# Estimates from a network trained on simulations for known or invented materials (not first-principles results)

When SrZr9GaCu12 (space group P-42m) is calculated with ML-r²SCAN, the ε_2 at 5 eV excluding the intraband (Drude) term is 8.9. We ran ML-r²SCAN on Y3Ge4 (space group #71) and found that its real part ε_1 of the complex permittivity for 633 nm light is 3.0. When Li2Sr4O7 (space group #14) is calculated with ML-r²SCAN, the ZPE is 54.8 meV/atom. When V13S27 (space group #4) is calculated with ML-r2SCAN+rVV10, the ε_2 at 1.25 eV excluding the intraband (Drude) term is 12.4.